Surrogate-model predictions

With estimated r2SCAN+rVV10, we obtain for the cubic Ir(110)/orthorhombic CaTiO₃(001) interface (remark: this method failed a lab check: work of separation) a W_sep of 1.87 J m-2. With estimated r2SCAN+rVV10, we obtain for the cubic Ir(100)/monoclinic Bi₂O₃(010) interface (remark: this method failed a lab check: work of separation) a W_sep of 1.28 J m-2. Calculations on the tetragonal Mo₂N(101)/A15 Cr₃Si(100) interface with estimated r2SCAN+rVV10 yield a W_sep of 5.33 J m-2. Calculations on the CsCl-type TiTc(100)/orthorhombic AlGaN₂(010) [wurtzite (10-10)] interface with estimated r2SCAN+rVV10 (remark: this method failed a lab check: work of separation) yield a W_sep of 2.72 J m-2. Calculations on Pm-3m TiRe(100) on R-3c Ti2O3(11-20) with estimated r2SCAN+rVV10 yield a W_sep of 3.07 J m-2. With estimated r2SCAN+rVV10, we obtain for the cubic LaNi₂(110)/hexagonal GaN(10-10) interface (remark: this method failed a lab check: work of separation) a W_sep of 2.33 J m-2. With estimated r2SCAN+rVV10, we obtain for the cubic Ir(111)/cubic PdCu₃(100) interface a W_sep of 4.13 J m-2. Calculations on Fm-3m Ir2P(100) on Pm-3m PrMg(111) with estimated r2SCAN+rVV10 yield a W_sep of 4.34 J m-2. With estimated r2SCAN+rVV10, we obtain for the high-temperature hexagonal BaAl₂O₄(0001)/rhombohedral LiRhO₂(0001) interface a W_sep of 2.23 J m-2. Calculations on the cubic LaZn(110)/CuAu-type NbIr(110) interface with estimated r2SCAN+rVV10 yield a W_sep of 3.18 J m-2. Calculations on the B1 HoS(100)/orthorhombic TiSi(110) interface with estimated r2SCAN+rVV10 yield a W_sep of 1.46 J m-2. Calculations on the cubic BeSe(100)/NaCl-type NaI(100) interface with estimated r2SCAN+rVV10 yield a W_sep of 0.38 J m-2. Calculations on the hexagonal YGa₂(0001)/hexagonal TiB₂(10-12) interface with estimated r2SCAN+rVV10 yield a W_sep of 3.03 J m-2. Calculations on the hexagonal Mg(0001)/tetragonal Sr₂ZnN₂(110) interface with estimated r2SCAN+rVV10 (remark: this method failed a lab check: work of separation) yield a W_sep of 1.02 J m-2. With estimated r2SCAN+rVV10, we obtain for Fd-3m LaRh2(110) on Ia-3 Ho2O3(110) (remark: this method failed a lab check: work of separation) a W_sep of 1.85 J m-2. With estimated r2SCAN+rVV10, we obtain for the cubic CoSi₂(110)/orthorhombic GdAlO₃(100) interface (remark: this method failed a lab check: work of separation) a W_sep of 1.73 J m-2. With estimated r2SCAN+rVV10, we obtain for Fm-3m PbS(100) on P21/c NdSe2(100) a W_sep of 0.83 J m-2. With estimated r2SCAN+rVV10, we obtain for the ζ-Fe2N-type V₂C(111)/monoclinic ZrO₂(11-1) interface (remark: this method failed a lab check: work of separation) a W_sep of 2.79 J m-2. Calculations on the orthorhombic BaAg₂(011)/trigonal GeO₂(10-10) interface with estimated r2SCAN+rVV10 (remark: this method failed a lab check: work of separation) yield a W_sep of 2.5 J m-2. Calculations on Pm-3m Ti3AlN(110) on Cmc21 BaZnF4(010) with estimated r2SCAN+rVV10 (remark: this method failed a lab check: work of separation) yield a W_sep of 1.64 J m-2. Calculations on RuAl(110) on SiC(10−10) (4H structure) with estimated r2SCAN+rVV10 (remark: this method failed its lab check) yield a W_sep of 3.3 J m-2. Calculations on the trigonal Ag₂F(10-10)/B2 PrHg(110) interface with estimated r2SCAN+rVV10 yield a W_sep of 2.65 J m-2. With estimated r2SCAN+rVV10, we obtain for the rhombohedral NaScO₂(10-14)/half-Heusler YPtSb(100) interface a W_sep of 0.68 J m-2. With estimated r2SCAN+rVV10, we obtain for the rhombohedral Y₂C(0001)/cubic Mo₃Ge(111) interface a W_sep of 2.98 J m-2.